# ML estimates for possibly hypothetical materials

We ran ML-r2SCAN on Rh2Si/c-BN(110) and found that its interface energy is 3.85 J/m².

When ScNi/InGaP2(001) is calculated with ML-r2SCAN, the interface energy is -1.09 J/m².

We ran ML-r2SCAN on V5Si3/AlAs(001) and found that its interface energy is 1.72 J/m².

When IrSi/CdSe(0001) is calculated with ML-r2SCAN, the interface energy is 1.47 J/m².

When TiP/N-terminated diamond(100) is calculated with ML-r2SCAN, the interface energy is 2.47 J/m².

We ran ML-r2SCAN on Nb3Pb/CdSe(0001) and found that its interface energy is 0.18 J/m².

When TiGa3/BP(110) is calculated with ML-r2SCAN, the interface energy is 1.63 J/m².

We ran ML-r2SCAN on Ni2Si/diamond(111) and found that its interface energy is 3.54 J/m².

We ran ML-r2SCAN on HfC on AlN(0001) and found that its interface energy is 1.73 J/m².

We ran ML-r2SCAN on PdSn4/Si(110), with segregated Bi and found that its interface energy is 0.80 J/m².

We ran ML-r2SCAN on IrO2/β-Ga2O3(-201) and found that its interface energy is 1.56 J/m².

When Cr3Si/O-terminated diamond(110) is calculated with ML-r2SCAN, the interface energy is -1.39 J/m².

We ran ML-r2SCAN on Pt2Si on 4H-SiC(000-1) and found that its interface energy is 1.35 J/m².

When NbRh3 on GaAs(110) is calculated with ML-r2SCAN, the interface energy is 0.66 J/m².

When HfAl3/Si(110), with segregated B is calculated with ML-r2SCAN, the interface energy is 1.08 J/m².

When NiGe/3C-SiC(100) is calculated with ML-r2SCAN, the interface energy is 1.66 J/m².

We ran ML-r2SCAN on MgRh/Si(100) and found that its interface energy is -0.80 J/m².

When PtSn/InGaP2(110) is calculated with ML-r2SCAN, the interface energy is 0.70 J/m².

When NbB2 on Cd2SeTe(001) is calculated with ML-r2SCAN, the interface energy is 1.12 J/m².

When Ta2AlC on GaN(0001) is calculated with ML-r2SCAN, the interface energy is -0.93 J/m².

We ran ML-r2SCAN on Zr3Si2/Ga2AsP(001) and found that its interface energy is 0.12 J/m².

When YIr/Si(111) is calculated with ML-r2SCAN, the interface energy is -0.27 J/m².

When ScAu/β-Ga2O3(001) is calculated with ML-r2SCAN, the interface energy is -3.58 J/m².

When TaV2/ZnS(001) is calculated with ML-r2SCAN, the interface energy is 0.15 J/m².